Predictions of a model fitted to DFT for real and hypothetical materials.

Calculations on amorphous (ZrO2)0.579(GeO2)0.368(In2O3)0.053 with ML-r2SCAN+rVV10 (remark: a learned potential made the glass) yield a formation energy of -2.81 eV atom⁻¹.
With ML-r2SCAN+rVV10, we obtain for amorphous (Nb2O5)0.346(Ta2O5)0.228(ZrO2)0.425 (remark: a learned potential made the glass) a formation energy of -3.10 eV atom⁻¹.
Calculations on amorphous Mo68Fe32 with ML-r²SCAN (remark: a learned potential made the glass) yield a formation energy of 0.33 eV atom⁻¹.
Calculations on amorphous Se60Ga26As14 oxide with ML-r2SCAN+rVV10 (remark: a learned potential made the glass) yield a formation energy of -1.36 eV atom⁻¹.
With ML-r2SCAN+rVV10, we obtain for amorphous (In2O3)0.389(GeO2)0.306(WO3)0.306 (remark: a learned potential made the glass) a formation energy of -1.91 eV atom⁻¹.
Calculations on amorphous Co72Ga10B18 with ML-r²SCAN (remark: a learned potential made the glass) yield a formation energy of 0.01 eV atom⁻¹.
With ML-r²SCAN, we obtain for amorphous Sn77Nb23 (remark: a learned potential made the glass) a formation energy of 0.18 eV atom⁻¹.
With ML-r2SCAN+rVV10, we obtain for amorphous (Y2O3)0.333(SrO)0.45(Al2O3)0.217 (remark: a learned potential made the glass) a formation energy of -3.49 eV atom⁻¹.
Calculations on amorphous Cu48Zr20Co16P16 with ML-r²SCAN (remark: a learned potential made the glass) yield a formation energy of -0.32 eV atom⁻¹.
Calculations on amorphous Si79Te13Al8 oxynitride with 69% N with ML-r2SCAN+rVV10 (remark: a learned potential made the glass) yield a formation energy of -1.45 eV atom⁻¹.
With ML-r2SCAN+rVV10, we obtain for amorphous C47B24H18N11 at 2.757 g/cm³ (remark: a learned potential made the glass) a formation energy of 0.19 eV atom⁻¹.
With ML-r2SCAN+rVV10, we obtain for amorphous (WO3)0.635(SnO2)0.307(Ga2O3)0.058 (remark: a learned potential made the glass) a formation energy of -2.08 eV atom⁻¹.
Calculations on amorphous (B2O3)0.786(SrO)0.214 with ML-r2SCAN+rVV10 (remark: a learned potential made the glass) yield a formation energy of -2.67 eV atom⁻¹.
With ML-r2SCAN+rVV10, we obtain for amorphous Fe58B28Ca14 oxynitride with 16% N (remark: a learned potential made the glass) a formation energy of -2.08 eV atom⁻¹.
With ML-r2SCAN+rVV10, we obtain for amorphous (ZnO)0.453(GeO2)0.368(ZrO2)0.126(Al2O3)0.053 (remark: a learned potential made the glass) a formation energy of -2.10 eV atom⁻¹.
With ML-r2SCAN+rVV10, we obtain for amorphous (HfO2)0.561(Al2O3)0.274(SiO2)0.166 (remark: a learned potential made the glass) a formation energy of -3.41 eV atom⁻¹.
Calculations on amorphous (In2O3)0.462(MgO)0.323(Ga2O3)0.077(ZnO)0.138 with ML-r2SCAN+rVV10 (remark: a learned potential made the glass) yield a formation energy of -1.97 eV atom⁻¹.
Calculations on amorphous (Al2O3)0.451(La2O3)0.319(CaO)0.23 with ML-r2SCAN+rVV10 (remark: a learned potential made the glass) yield a formation energy of -3.44 eV atom⁻¹.
With ML-r2SCAN+rVV10, we obtain for amorphous Si40B38Se22 (remark: a learned potential made the glass) a formation energy of 0.00 eV atom⁻¹.
With ML-r2SCAN+rVV10, we obtain for amorphous Ge24S24Zn24Sb28 (remark: a learned potential made the glass) a formation energy of -0.18 eV atom⁻¹.
Calculations on amorphous As61Te7Se32 with ML-r2SCAN+rVV10 (remark: a learned potential made the glass) yield a formation energy of 0.05 eV atom⁻¹.
With ML-r²SCAN, we obtain for amorphous Fe33Co24W40Ta3 (remark: a learned potential made the glass) a formation energy of 0.30 eV atom⁻¹.
With ML-r2SCAN+rVV10, we obtain for amorphous W77Y23 oxide (remark: a learned potential made the glass) a formation energy of -2.55 eV atom⁻¹.
Calculations on amorphous (TiO2)0.6(SiO2)0.224(Sc2O3)0.094(Ta2O5)0.082 with ML-r2SCAN+rVV10 (remark: a learned potential made the glass) yield a formation energy of -3.26 eV atom⁻¹.